Within ML-r²SCAN+rVV10, vanadium carbide (001) covered by cobalt (0001) (remark: this method failed a lab check) is found to have a work of separation of 3.18 J/m².

amorphous As18S82 was studied in ML-HSE (remark: a learned potential made the glass), where its estimated gap without tail states equals 2.96 eV.

a-B0.99Zr0.01O0.4N0.74 was studied in ML-r²SCAN with HSE06's shift (remark: a learned potential made the glass; this method failed a lab check), where its estimated Tauc gap equals 4.60 eV.

Ba2CBi(211) surface (space group #122) was studied in ML-r²SCAN+rVV10, where its ionization potential equals 2.72 eV.